Estimated by a model fitted to DFT

- Cmc21 Al4CO4(110) on P42/mnm MgF2(100): surrogate r2SCAN+rVV10 ideal work of separation 0.99 J m⁻²
- tetragonal Nb<sub>3</sub>Si<sub>2</sub>(110)/hexagonal NiSb(0001) interface: surrogate r2SCAN+rVV10 ideal work of separation 4.18 J m⁻²
- cubic Ta<sub>3</sub>Al<sub>2</sub>C(100)/perovskite Ti<sub>3</sub>AlC(111) interface: surrogate r2SCAN+rVV10 ideal work of separation 4.3 J m⁻²
- fcc Pt(100)/cubic SnTe(100) interface: surrogate r2SCAN+rVV10 (remark: this method failed a lab check: work of separation) ideal work of separation 2.59 J m⁻²
- tetragonal CuAu(110)/orthorhombic ScGe(010) interface: surrogate r2SCAN+rVV10 ideal work of separation 2.29 J m⁻²
- TiO<sub>2</sub>(110) [P4<sub>2</sub>/mnm]/hexagonal AlN(0001)A interface: surrogate r2SCAN+rVV10 ideal work of separation 1.53 J m⁻²
- B2 TiTc(111)/rhombohedral Fe<sub>2</sub>O<sub>3</sub>(0001) interface: surrogate r2SCAN+rVV10 (remark: this method failed a lab check: work of separation) ideal work of separation 3.41 J m⁻²
- Au(001) bonded to MoO<sub>2</sub>(100): surrogate r2SCAN+rVV10 (remark: this method has passed no lab check, and failed one on pairs that react) ideal work of separation 1.15 J m⁻²
- bcc Cs(110)/cubic CsPbF<sub>3</sub>(110) interface: surrogate r2SCAN+rVV10 (remark: this method failed a lab check: work of separation) ideal work of separation 0.27 J m⁻²
- P6/mmm YbSi2(11-20) on I4/mcm Ni2B(110): surrogate r2SCAN+rVV10 ideal work of separation 4.05 J m⁻²
- monoclinic LaVO<sub>4</sub>(001)/tetragonal TeO<sub>2</sub>(110) interface: surrogate r2SCAN+rVV10 ideal work of separation 0.75 J m⁻²
- cubic CoSi<sub>2</sub>(110)/hexagonal Re(10-10) interface: surrogate r2SCAN+rVV10 ideal work of separation 4.85 J m⁻²
- monoclinic HfS<sub>3</sub>(001)/half-Heusler NbFeSb(110) interface: surrogate r2SCAN+rVV10 ideal work of separation 1.37 J m⁻²
- tetragonal BaNb<sub>4</sub>O<sub>6</sub>(001)/bcc Na(110) interface: surrogate r2SCAN+rVV10 ideal work of separation 1.16 J m⁻²
- orthorhombic AgCu<sub>2</sub>PS<sub>4</sub>(010)/rock-salt KF(100) interface: surrogate r2SCAN+rVV10 ideal work of separation 0.26 J m⁻²
- I4/m Nb4N5(001) on Pm-3m LaPb3(100): surrogate r2SCAN+rVV10 ideal work of separation 2.03 J m⁻²